According to ML-r²SCAN with HSE06 band edges, Ga on Al's site in MgAl2S4 [Pnma] (remark: further charges may be stable) has an acceptor ionization energy (0/-) of 3.70 eV.
At the ML-HSE06 level, an O vacancy in sinoite (Si2N2O) (remark: further charges may be stable) shows an acceptor ionization energy (0/-) of 5.82 eV.
According to ML-r²SCAN with HSE06 band edges, Al on the Be site in tetragonal BeZn3S4 [I-42m, no. 121] (remark: further charges may be stable) has an acceptor ionization energy (0/-) of 3.71 eV.
According to ML-DD-RSH-CAM, Ge on the B site in orthorhombic NbCsB2O6 [Pmn21, no. 31] (remark: further charges may be stable) has an acceptor ionization energy (0/-) of 5.18 eV.
At the ML-r²SCAN+rVV10 with HSE06 band edges level, Ga on Y's site in Y2Ga2Te3S3 [C2221] (remark: further charges may be stable) shows an acceptor ionization energy (0/-) of 1.35 eV.
At the ML-HSE06 level, interstitial N in LiPO3NH3 [P63] (remark: further charges may be stable) shows an acceptor ionization energy (0/-) of 3.51 eV.
According to ML-r²SCAN+rVV10 with HSE06 band edges, Mg on Te's site in MgTe [P63mc] (remark: further charges may be stable) has an acceptor ionization energy (0/-) of 2.70 eV.
At the ML-r²SCAN+rVV10 with HSE06 band edges level, S on O's site in LaTiO2N [P21] (remark: further charges may be stable) shows an acceptor ionization energy (0/-) of 2.74 eV.
At the ML-r²SCAN with HSE06 band edges level, Ag on the La site in rhombohedral ScLa3O6 [R-3, no. 148] (remark: further charges may be stable) shows an acceptor ionization energy (0/-) of 1.65 eV.
At the ML-DD-RSH-CAM level, a S vacancy in tetragonal Zn2HgMgS4 [I-4, no. 82] (remark: further charges may be stable) shows an acceptor ionization energy (0/-) of 3.15 eV.
According to ML-HSE06, Fe on the Sc site in orthorhombic ordered Sc0.5Al0.5N [Pmc21, no. 26] (remark: further charges may be stable) has an acceptor ionization energy (0/-) of 2.71 eV.
At the ML-r²SCAN+rVV10 with HSE06 band edges level, F on the S site in monoclinic C13H6HgN4OS2 [C2/c, no. 15] (remark: further charges may be stable) shows an acceptor ionization energy (0/-) of 2.09 eV.
According to ML-r²SCAN with HSE06 band edges, C on the As site in tetragonal SnBeAs2 [I-42d, no. 122] (remark: further charges may be stable) has an acceptor ionization energy (0/-) of 0.01 eV.
At the ML-DD-RSH-CAM level, N on the Se site in hexagonal Rb2Se2 [P-62m, no. 189] (remark: further charges may be stable) shows an acceptor ionization energy (0/-) of 2.90 eV.
According to ML-HSE06, a Sn vacancy in tetragonal SnCo2Hf2Te [P-4m2, no. 115] (remark: further charges may be stable) has an acceptor ionization energy (0/-) of 0.85 eV.
At the ML-HSE06 level, an Al vacancy in trigonal ordered Ga0.75Al0.25Se [P3m1, no. 156] (remark: further charges may be stable) shows an acceptor ionization energy (0/-) of 0.14 eV.
According to ML-HSE06, Mg on the Sc site in monoclinic In3Sc2YSe6 [C2/m, no. 12] (remark: further charges may be stable) has an acceptor ionization energy (0/-) of 0.00 eV.
According to ML-r²SCAN with HSE06 band edges, Be on the Sr site in orthorhombic SnSr2 [Pnma, no. 62] (remark: further charges may be stable) has an acceptor ionization energy (0/-) of 0.59 eV.
According to ML-HSE06, a Sb interstitial in orthorhombic GaBa3Sb3 [Cmce, no. 64] (remark: further charges may be stable) has an acceptor ionization energy (0/-) of 0.45 eV.
At the ML-HSE06 level, N on the O site in orthorhombic Sb4O10SH2 [Pca21, no. 29] (remark: further charges may be stable) shows an acceptor ionization energy (0/-) of 0.88 eV.
According to ML-r²SCAN with HSE06 band edges, K on the Ba site in tetragonal ZrBaN2 [P4/nmm, no. 129] (remark: further charges may be stable) has an acceptor ionization energy (0/-) of 0.00 eV.
According to ML-HSE06, Li on Zn's site in AgZn2InS4 [I-42m] (remark: further charges may be stable) has an acceptor ionization energy (0/-) of 0.12 eV.
At the ML-DD-RSH-CAM level, O on Se's site in GaSe [P-6m2] (remark: further charges may be stable) shows an acceptor ionization energy (0/-) of 1.84 eV.
According to ML-HSE06, an Ag vacancy in triclinic HgAgAs3S6 [P1, no. 1] (remark: further charges may be stable) has an acceptor ionization energy (0/-) of 0.18 eV.